Rough figures, taken from calculations and perturbed at random

{"compound": "ZnTe", "space_group": "F-43m", "system": "diffusing Zr interstitials carrying total charge +1, zinc-blende, unpaired electrons: 3", "method": "approximate r2SCAN", "remark": "The search reached its limit of time before it had tried every likely hop, so a lower path is likelier than usual; If the spin changes on the way, to 1 unpaired electrons, the barrier in r2SCAN could be as low as 1.38 eV", "energy barrier for diffusion (excluding formation) (in all three dimensions) [eV]": 1.64}
{"compound": "sinoite (Si2N2O)", "system": "Al_Si-H_i complex", "method": "approximate HSE06", "transition level above valence band (+1/0) [eV]": 0.11}
{"compound": "silicon", "system": "Si_i defect as a nearest neighbour of the Se-on-Si substitution", "method": "approximate HSE06", "remark": "Se_Si–Si_i(0) has rearranged away from the named sites", "complex binding energy with E_F at mid-gap [eV]": 2.18}
{"compound": "4H-SiC", "system": "S on C's site", "method": "approximate HSE06", "+2/+1 charge-state transition energy above the VBM [eV]": 2.36}
{"compound": "zinc-blende GaAs", "system": "substitutional S on the As site with a vacancy on the As sublattice as its nearest neighbour", "method": "approximate HSE06", "remark": "the host may rearrange around S_As–v_As(0); S_As–v_As can rearrange into a lower defect", "transition level above valence band (+2/0) [eV]": 0.45}
{"compound": "wurtzite GaN", "system": "Mn_Ga substitution paired with substitutional Si on the Ga sublattice", "method": "approximate HSE06", "reaction energy gain for Mn_Ga(-1) + Si_Ga(+1) → Mn_Ga–Si_Ga(0) [eV]": 0.56}
{"compound": "alpha-Al2O3", "space_group": "R-3c", "system": "N substituting for O paired with Zn at a site normally held by Al at nearest-neighbour distance", "method": "approximate HSE06", "binding energy (attraction positive) for N_O(+1) + Zn_Al(-1) → N_O–Zn_Al(0) [eV]": 1.02}
{"compound": "monoclinic HfO2", "system": "Sr_Hf substitutional defect immediately neighbouring Sc on the Hf sublattice", "method": "approximate HSE06", "complex binding energy, Sc_Hf(-1) + Sr_Hf(-2) → Sc_Hf–Sr_Hf(-3) [eV]": -0.3}
{"compound": "ZrO2", "space_group": "P42/nmc", "system": "substitutional F on the O sublattice diffusing with a O vacancy in charge state +1, tetragonal", "method": "approximate HSE06", "remark": "At the highest saddle the closed shell isn't the lowest electronic state", "rate-limiting migration barrier (within the (0 0 1) plane) [eV]": 2.03}
{"compound": "diamond (C)", "system": "As on C's site next to a vacancy of C", "method": "approximate HSE06", "+1/0 charge-state transition energy above the VBM [eV]": 0.39}
{"compound": "rhombohedral YOF", "system": "vacancy-mediated Mg_Y (V_Y partner) [-4]", "method": "approximate r2SCAN", "remark": "1 of the search's elastic bands or relaxations gave no result, which could hide a lower path; The guest and the vacancy have formal charges of one sign, so they may repel, and be kept together only by the definition", "kinetic barrier to long-range diffusion (within the (0 0 1) plane) [eV]": 2.76}
{"compound": "wurtzite AlN", "system": "B_Al-Si_Al pair", "method": "approximate HSE06", "+1/0 charge-state transition energy above the VBM [eV]": 5.01}
{"compound": "low quartz (SiO2)", "system": "extra O atom between lattice sites next to S at a site normally held by O", "method": "approximate HSE06", "binding energy of the pair in charge state +1 [eV]": 3.4}
{"compound": "InGaZnO4", "space_group": "P2/m", "system": "one Zn atom in place of a host Ga atom and Sn occupying one Ga site on neighbouring sites, an ordered alloy", "method": "approximate HSE06", "transition level above valence band (+1/0) [eV]": 0.2}
{"compound": "rutile SnO2", "space_group": "P42/mnm", "system": "vacancy left by a missing O atom and interstitial H on neighbouring sites", "method": "approximate HSE06", "binding energy (positive if they attract) (v_O(+2) + H_i(+1) → v_O–H_i(+3)) [eV]": -0.43}
{"compound": "A-type La2O3", "system": "interstitial O atom in the first coordination shell of one Ge atom in place of a host La atom", "method": "approximate HSE06", "remark": "the host may rearrange around Ge_La–O_i(-3)", "position of the -1/-3 level above the VBM [eV]": 3.23}
{"compound": "ZrN", "space_group": "Fm-3m", "system": "substitutional Pd on the Zr sublattice diffusing with a Zr vacancy, rock-salt", "method": "approximate r2SCAN", "energy barrier for diffusion (excluding formation) (in all three dimensions) [eV]": 2.6}
{"compound": "bixbyite Sc2O3", "system": "vacancy-mediated F_O (V_O partner) in charge state +1", "method": "approximate HSE06", "remark": "At the highest saddle the closed shell isn't the lowest electronic state", "long-range migration barrier (in all three dimensions) [eV]": 2.41}
{"compound": "zinc-blende GaP", "space_group": "F-43m", "system": "substitutional cadmium on the gallium sublattice next to a H_i interstitial", "method": "approximate HSE06", "binding energy for E_F pinned at the conduction band's bottom [eV]": -0.27}
{"compound": "BN", "space_group": "F-43m", "system": "Zn on the B site paired with a B vacancy [-4], zinc-blende", "method": "approximate r2SCAN", "remark": "The guest and the vacancy have formal charges of one sign, so they may repel, and be kept together only by the definition", "energy barrier for diffusion (excluding formation) (in all three dimensions) [eV]": 3.31}
{"compound": "β-Si3N4", "space_group": "P63/m", "system": "empty N lattice site in the first coordination shell of a single Si atom replacing N", "method": "approximate HSE06", "defect-pair binding energy for Si_N(-1) + v_N(-1) → Si_N–v_N(-2) [eV]": 1.82}
{"compound": "bixbyite In2O3", "space_group": "Ia-3", "system": "V_In vacancy paired with a V_O vacancy", "method": "approximate HSE06", "binding energy with pair and constituents neutral [eV]": 3.41}
{"compound": "wurtzite ZnO", "space_group": "P63mc", "system": "Si in place of one Zn atom paired with a missing Zn atom", "method": "approximate HSE06", "+1/0 thermodynamic level (from VBM) [eV]": 0.31}
{"compound": "quartz-type GeO2", "system": "Al on Ge's site", "method": "approximate HSE06", "distance of the +1/0 level below the conduction band [eV]": 4.8}
{"compound": "zinc-blende InP", "system": "Se_P-V_P complex", "method": "approximate HSE06", "remark": "the host may rearrange around Se_P–v_P(0)", "binding energy (positive if they attract) (between neutral defects) [eV]": 0.72}
{"compound": "BAs", "space_group": "F-43m", "system": "He migration by the interstitial mechanism, zinc-blende, charge 0", "method": "approximate r2SCAN", "activation energy for migration (in all three dimensions) [eV]": 0.78}
{"compound": "zircon-type HfSiO4", "system": "Ti on the Hf sublattice paired with La on the Hf sublattice at nearest-neighbour distance", "method": "approximate HSE06", "transition level above valence band (-1/-2) [eV]": 4.11}
{"compound": "zinc-blende SiGe", "space_group": "F-43m", "system": "substitutional boron on the silicon sublattice paired with antimony in place of one silicon atom, an ordered alloy", "method": "approximate HSE06", "remark": "B_Si(-1) can rearrange into a lower defect", "charge-conserving binding energy for B_Si(-1) + Sb_Si(+1) → B_Si–Sb_Si(0) [eV]": 0.52}
{"compound": "β-Ga2O3", "system": "complex of Be on the Ga site and Cl at an O site", "method": "approximate HSE06", "thermodynamic +2/+1 level above the valence band [eV]": 0.03}
{"compound": "zinc-blende GaSb", "space_group": "F4̄3m, no. 216", "system": "interstitial vanadium diffusion, doubly positive, unpaired electrons: 3", "method": "approximate r²SCAN", "E_mig for 3D diffusion [eV]": 0.91}
{"compound": "rutile TiO2", "system": "nearest-neighbor pair of a gallium atom occupying a titanium site and an Al_Ti substitution", "method": "approximate HSE06", "remark": "sensitive to the host's soft mode", "transition level above valence band (0/-2) [eV]": 0.51}
{"compound": "Y2O3", "system": "-2 state of the Ge_Y–V_Y complex, bixbyite", "method": "approximate r2SCAN", "activation energy for migration (in all three dimensions) [eV]": 2.82}